{"compound": "Co₂Pt₅Cu₂", "space_group": "P-1", "method": "ML-DFT-r2SCAN", "bulk modulus [GPa]": 220}
{"compound": "Ge₃₂Se₃₁S", "space_group": "Pm-3m", "method": "ML-DFT-r2SCAN", "bulk modulus [GPa]": 62}
{"compound": "tungsten tetrafluoride (WF₄)", "space_group": "P2₁/c", "method": "ML-r2SCAN+U+rVV10", "bulk modulus [GPa]": 35.5}
{"compound": "LiCrV₂O₇", "space_group": "C2/m", "method": "ML-r2SCAN+U", "bulk modulus [GPa]": 98}
{"compound": "Ti₂Si₂SbSe", "space_group": "P4mm", "method": "ML-DFT-r2SCAN", "bulk modulus [GPa]": 117}
{"compound": "IrAlSi", "space_group": "Pmn2₁", "method": "ML-DFT-r2SCAN", "bulk modulus [GPa]": 184}
{"compound": "Y5Mg4Ti21Al49", "space_group": "C2/m", "method": "ML-r2SCAN+rVV10", "bulk modulus [GPa]": 104}
{"compound": "Fr₂RbYCl₆", "space_group": "Fm-3m", "method": "ML-r2SCAN+rVV10", "bulk modulus [GPa]": 20.9}
{"compound": "Cs₈Mo₃O₁₂(PO₄)", "space_group": "P-1", "method": "ML-r2SCAN+U", "bulk modulus [GPa]": 21.9}
{"compound": "PdSi₁₅O₃₂", "space_group": "C2/m", "method": "ML-DFT-PBEsol", "bulk modulus [GPa]": 283}
{"compound": "HgGaIO₆", "space_group": "P-31c", "method": "ML-DFT-PBEsol", "bulk modulus [GPa]": 118}
{"compound": "Gd₃NbO₇", "space_group": "P2₁/c", "method": "ML-DFT-r2SCAN", "bulk modulus [GPa]": 146}